{"compound": "BiPd3Sb", "space_group": "C2/m, #12", "method": "ML-r²SCAN", "ε1 at 633 nm": -7.8}